Predictions of a model fitted to DFT for known or invented materials:

At the ML-r2SCAN level, NiGe on top of β-Ga₂O₃(100) shows an interface energy of 1.79 J/m2. According to ML-r2SCAN+rVV10, HoHCl₂ (P6₃/mmc, hexagonal) has a hole eff. mass of 1.52 m0.